Output of a DFT surrogate (not calculations)

When Ga and Pd on each other's sites in Ca2Pd2Ga in C2/c (charge: 0) is calculated with ML-r²SCAN, the energy to exchange two nearby atoms is 0.96 eV.
When Rh4CuGaAs in #1 is calculated with ML-r²SCAN, the predicted band gap is 0.00 eV.
We ran ML-r²SCAN and r²SCAN+rVV10 on Na4BiPu3S8 in R-3m and found that its electronic permittivity is 5.82.
We ran ML-HSE on C on O's site in Ge3O4 in P42/mbc (remark: further charges may be stable) and found that its transition level above valence band (0/-1) is 0.92 eV.
When a (0 0 1) slab of CoNiPt2 in #47 is calculated with ML-r²SCAN, the surface energy is 2.08 J/m2.
When the (130) surface of Ti4FeC2 in Cmcm is calculated with an ML model of the study of adsorption in HSE06+D4 (starting from r²SCAN's structures), the adsorption energy of S by HSE06+D4 is -3.63 eV.
When Al3B2CO9 in #148 (at 300 K) is calculated with ML-r²SCAN+rVV10, the isotopically pure lattice thermal conductivity is 29.0 W/(m K).
When Zr2OsPdSb2 in I-42d is calculated with ML-r²SCAN, the bulk modulus is 147 GPa.
We ran ML-r²SCAN on a (10-14) slab of YMo3P2C2 in #160 and found that its work function is 3.91 eV.
When V2C on InAlAs2(110) is calculated with ML-r²SCAN with HSE06 band edges (remark: this method failed a lab check), the electron barrier is 0.39 eV.
We ran ML-HSE on PbP2O6 in #15 and found that its predicted band gap is 5.95 eV.
When PtCoGa2 in #139 is calculated with ML-r²SCAN, the plasma frequency is 5.33 eV.
We ran ML-r²SCAN on amorphous Ni77Si15Al8 oxide (remark: a learned potential made the glass) and found that its static dielectric constant is 10.2.
We ran ML-r²SCAN+rVV10 on Li2GaAlTe4 in #82 and found that its hole mass is 0.66 m_e.
When PrIr2Si in #225 is calculated with ML-BEEF-vdW, the formation energy is -0.51 eV/atom.
When Ba3Zr3Zn9SiGe6 in #99 is calculated with ML-r²SCAN, the formation energy is -0.47 eV/atom.
We ran ML-r²SCAN+rVV10 on Sn2SeS in I-42d and found that its formation energy is -0.36 eV/atom.
When La2Ce6SnTe4S3 in #160 is calculated with ML-r²SCAN, the resistivity at 300 K is 77 μΩ cm.
We ran ML-r²SCAN+rVV10 on Dy5SiS5 in #12 and found that its bulk modulus is 77 GPa.
We ran ML-r²SCAN on a (10-11) slab of NaAg3Sc4S8 in #166 and found that its surface energy is 0.56 J/m2.
We ran ML-r²SCAN+rVV10 on Na6Ca6U3CuO19 in #4 and found that its predicted band gap is 1.32 eV.
When the NaxAg1−xTaO3 (x = 0.5)/PbZrxSn1−xO3 (x = 0.5) heterojunction, (001) orientation, at the in-plane lattice constant of SrHf0.5Ti0.5O3 is calculated with an ML model of a dielectric-dependent hybrid + SOC (remark: this method failed a lab check), the hole barrier from the first layer into the second is -0.28 eV.
When Bi2CrTeO8 in #65 is calculated with ML-r²SCAN+U, the shear modulus is 65 GPa.
When Ag(001) bonded to Zr-terminated CaZrO3(010) is calculated with ML-r²SCAN+rVV10 with HSE06 band edges, the electron barrier is 2.21 eV.
We ran ML-r²SCAN on TiRh5La4 in #123 and found that its bulk modulus is 103 GPa.
When a (1 1 0) slab of Zr2HfMgO6 in #225 is calculated with ML-r²SCAN, the work function is 3.09 eV.
We ran ML-GGA-PBEsol on La4AsS3 in #65 and found that its bulk modulus is 83 GPa.
When a carbon-on-fluorine antisite defect in C21H15FO2S in #4 (in the growth that favours it most) is calculated with ML-r²SCAN+rVV10 with HSE06 band edges (remark: further charges may be stable), the formation energy with Fermi level in mid gap is 2.10 eV.
When CuScZr11O24 in #2 is calculated with ML-r²SCAN+U, the shear modulus is 75 GPa.
We ran ML-HSE on a-Si20.1Sc11.2Y7.3O48.5N12.9 (remark: a learned potential made the glass) and found that its predicted gap with tail states is 4.51 eV.
We ran ML-r²SCAN+U+rVV10 on Ni2TiRe2SeO14 in R3 and found that its shear modulus is 34.9 GPa.
When the (001) surface of K2NaZnB5O10 in C2/c is calculated with ML-r²SCAN, the ionization potential is 5.51 eV.